crystal & symmetry & system & method & remark & E(0/+) - E_VBM [eV] \\
\hline
O6RhSr2Ta & I4/m, no. 87 & Au substitutional on Rh & ML-r2SCAN with HSE06 band edges & further charges may be stable & 0.90 \\
AlNaO2 & P63/mmc, no. 194 & Cl substitutional on O & ML-HSE06 hybrid DFT & further charges may be stable & 6.46 \\
FeO3Sc & Pnma, no. 62 & O interstitial & ML-HSE06 hybrid DFT & further charges may be stable & 0.76 \\
AgVO3·H2O & Pnma, no. 62 & vacant O site & ML-r2SCAN+rVV10 with HSE06 band edges & further charges may be stable & 1.96 \\